Sr$_{4}$Be$_{4}$Si$_{19}$ [P4$_{2}$mc] by ML-DFT (r2SCAN) -> estimated band-gap energy 0.00 eV
C4H4N6S4Zn [P212121] by ML-r2SCAN+rVV10 -> estimated band-gap energy 3.30 eV
rock-salt ThSe (100)/aragonite-type LaBO$_{3}$ (011), coincidence cell 2 by ML-r2SCAN+rVV10 with HSE06 band edges (remark: this method failed a lab check) -> Φ$_{Bn}$ 1.50 eV
a-SiO$_{2}$/a-HfO$_{2}$ heterostructure with a ternary oxide interlayer of 75 cation% Ca and 25 cation% Ti by ML-DFT (r2SCAN) (remark: a learned potential made the glass; this method failed a lab check; the HfO2 is largely crystalline) -> Vth change -0.660 V
In$_{0.875}$Al$_{0.125}$As$_{0.8125}$Sb$_{0.1875}$–Si$_{0.46875}$Ge$_{0.4375}$Sn$_{0.09375}$ heterointerface on a (001) Si$_{0.03125}$Ge$_{0.96875}$ substrate by ML-HSE06 + SOC (remark: this method failed a lab check) -> E$_{v}$(In$_{0.875}$Al$_{0.125}$As$_{0.8125}$Sb$_{0.1875}$) - E$_{v}$(Si$_{0.46875}$Ge$_{0.4375}$Sn$_{0.09375}$) 0.20 eV
Ir(V) alloy at 750 K by ML-DFT (r2SCAN) -> segregation free energy at grain boundaries (ΔF$_{seg}$) -0.14 eV
cubic LiZn (100)/tetragonal CaHCl (001) by ML-r2SCAN+rVV10 with HSE06 band edges (remark: this method failed a lab check) -> Φ$_{Bn}$ 0.81 eV
Y$_{2}$Lu$_{3}$Sb$_{5}$ [P4mm] by ML-DFT (PBEsol) -> elastic shear modulus 38.3 GPa
In$_{0.25}$Al$_{0.1875}$Ga$_{0.5625}$As–In$_{0.75}$Ga$_{0.25}$As$_{0.1875}$P$_{0.8125}$ heterointerface on a (001) InP substrate by ML-HSE06 + SOC (remark: this method failed a lab check) -> E$_{v}$(In$_{0.25}$Al$_{0.1875}$Ga$_{0.5625}$As) - E$_{v}$(In$_{0.75}$Ga$_{0.25}$As$_{0.1875}$P$_{0.8125}$) 0.27 eV
ZrTiMn$_{12}$Si$_{11}$ [Pmn2$_{1}$], (110) slab by ML-DFT (r2SCAN) -> surface energy per unit area 1.91 J/m^2
Fm-3m CaSe(100) on Immm RbO(011) by ML-r2SCAN+rVV10 with HSE06 band edges -> E$_{v}$(CaSe) - E$_{v}$(RbO) -1.75 eV
crystalline Mo$_{3}$Ru/HfSiO$_{4}$ by ML-DFT (r2SCAN) (remark: a learned potential made the glass; this method failed a lab check) -> gate electrode EWF 4.36 eV
1L α-In$_{2}$Se$_{3}$ (tetrahedral In down)/Zn (0001) interface by ML-r2SCAN+rVV10 with HSE06 band edges (remark: this method failed a lab check) -> Φ$_{Bn}$ 0.24 eV
amorphous Zn43Mo31Ti26 oxide by ML-r2SCAN+rVV10 (remark: a learned potential made the glass) -> energy of formation ΔE$_{f}$ -2.35 eV per atom
Zr$_{4}$Co$_{3}$Ir [Pmmm] by ML-DFT (r2SCAN) -> intraband plasma frequency 4.10 eV
CoSi/AlSb (001) Schottky junction by ML-DFT (r2SCAN) -> interfacial energy per unit area (γ$_{int}$) 1.54 J/m^2
P$_{0.7}$Si$_{0.3}$O$_{2.35}$/InGaAs$_{2}$ by ML-r2SCAN with hybrid band edges (remark: a learned potential made the glass; this method failed a lab check) -> E$_{c}$(P$_{0.7}$Si$_{0.3}$O$_{2.35}$) - E$_{c}$(InGaAs$_{2}$) 4.85 eV
Si$_{0.54}$Sn$_{0.36}$Y$_{0.1}$O$_{x}$ glass by ML-r2SCAN with HSE06's shift (remark: a learned potential made the glass; this method failed a lab check) -> estimated optical band gap (Tauc) 4.09 eV
Mo$_{3}$P/AlSb (001) Schottky junction by ML-r2SCAN with HSE06 band edges (remark: this method failed a lab check) -> Φ$_{Bn}$ 1.04 eV
ordered Ca$_{1.5}$Ba$_{3.5}$Ga$_{2}$ [C2/m], (20$\bar{1}$) slab by ML-DFT (r2SCAN) -> electron work function 2.42 eV
Ca$_{5}$V$_{3}$O$_{12}$ [Imm2], (001) slab by ML-DFT (r2SCAN) -> electron work function 2.67 eV
Cd$_{2}$Al$_{2}$Se$_{5}$ [R3m] by ML-GW (G0W0@r2SCAN) -> estimated band-gap energy 1.63 eV
C$_{5}$H$_{6}$MnN$_{8}$ [Fdd2] by ML-hybrid DFT (HSE06) -> estimated band-gap energy 3.91 eV
GaCrF$_{4}$ [I4/mcm] by ML-hybrid DFT (HSE06) -> estimated band-gap energy 3.43 eV
Zr$_{5}$Mn$_{4}$Co$_{3}$Ni$_{2}$Sn$_{3}$ [P312] by ML-DFT (r2SCAN) -> intraband plasma frequency 1.81 eV
ZnCrO$_{4}$ (zinc chromate(VI)) [C2/c] by ML-DFT (r2SCAN) -> hole eff. mass 2.59 m_e
CoAu3Si2 [C2/m] by ML-DFT (r2SCAN) -> intraband plasma frequency 3.76 eV
NbCuZnGa [Pmmm], (201) slab by ML-DFT (r2SCAN) -> surface energy per unit area 2.06 J/m^2
YPt3Sb2 [P6/mmm] by ML-DFT (r2SCAN) -> intrinsic resistivity at 300 K 72 μΩ-cm
cubic CdTe (111)B/rhombohedral AlF$_{3}$ (0001) interface by ML-r2SCAN+rVV10 (remark: this method failed a lab check) -> work per unit area to separate the interface into two free surfaces 0.56 J/m^2
Si$_{0.42}$Al$_{0.39}$Sc$_{0.19}$O$_{x}$ glass by an ML model of a learned potential -> volumetric mass density 2.70 g/cm3
PmAlO$_{3}$ [P6$_{3}$/mmc] by ML-r2SCAN, quasi-harmonic to first order -> r2SCAN-calculated average linear thermal expansivity at room temperature 7.2 ppm/K